Machine-learning estimates, not calculations

monoclinic ZrO2 in P21/c, Ta on Zr's site next to Zn on Zr's site / estimated HSE06 (remark: shallow levels aren't counted) / (2+/1+) level relative to the valence band maximum 0.39 eV
4H-carborundum in P6_3mc, Cl_C-S_C associate / ML-estimated HSE06 / binding energy E_b (Cl_C (q = +1) + S_C (q = +2) ⇌ (Cl_C-S_C) (q = +3), energy cost of separating the pair) -0.5 eV
monoclinic HfO2 in P21/c, Se on O's site next to Sn on Hf's site / ML-HSE06 / binding energy E_b (neutral pair from neutral constituents, energy cost of separating the pair) 0.61 eV
GaN (gallium mononitride), C_Ga-Te_N associate / ML-estimated HSE06 / binding energy E_b (neutral pair from neutral constituents, energy cost of separating the pair) 1.69 eV
alpha-quartz silicon(IV) oxide in P3_221, C_Si-N_i associate / estimated HSE06 / binding energy E_b (E_F at midgap, energy cost of separating the pair) 1.27 eV
Si (elemental silicon), N_Si-Ti_Si associate / ML-HSE06 / binding energy E_b (N_Si (q = 0) + Ti_Si (q = 0) ⇌ (N_Si-Ti_Si) (q = 0), energy cost of separating the pair) 0.94 eV